Surrogate-model predictions.

We ran ML-r²SCAN on the (001) surface plane of Ni$_{8}$Pd$_{8}$PtRhAu$_{6}$ (space group C2/m, no. 12) and found that its r2SCAN-calculated hydrogen adsorption energy ΔE_H is -0.12 eV.
We ran ML-r2SCAN+U and HSE06 on ZnCaCrF7 (space group P2/c) and found that its static k value is 6.9.
We ran ML-r2SCAN with HSE06 band edges on Nb3Te on ZnO(0001) (remark: this method failed a lab check) and found that its E$_{c}$ − E$_{F}$ at the interface is -0.56 eV.
When amorphous As$_{18}$Sb$_{11}$Se$_{56}$Si$_{4}$Te$_{11}$ is calculated with an ML model of a learned potential, the dens. is 4.56 g/cm^3.